Estimated by a model fitted to DFT

- bulk hexagonal BN, interstitially diffusing Cr [+3]: ML-predicted r2SCAN migration barrier 0.9 eV
- Y2O3 [Ia-3], Cu_Y bound to a nearest-neighbour Y vacancy carrying total charge -5, bixbyite: ML-estimated HSE06 energy barrier for diffusion (excluding formation) 2.18 eV
- Ge, Pd on interstitial sites [+2], diamond-cubic: estimated r2SCAN migration energy 0.46 eV
- Ga2O3, W interstitial, q = +2, β-phase: ML-predicted r2SCAN hopping barrier for long-range diffusion 1.28 eV
- zinc-blende InP, -2 state of C substituting P and migrating via a P vacancy: estimated HSE06 long-range migration barrier 2.07 eV
- ZrO2, I_O-V_O pair [+1], monoclinic: estimated HSE06 migration barrier 2.94 eV
- HfO2, N on O moving with a neighbouring V_O in charge state -1, polar orthorhombic: ML-estimated r2SCAN migration barrier 2.88 eV
- SiC [F-43m], O migration by the vacancy mechanism, 3C, on Si's site, paired with a vacancy of Si, charge -2: ML-predicted r2SCAN long-range migration barrier 5.44 eV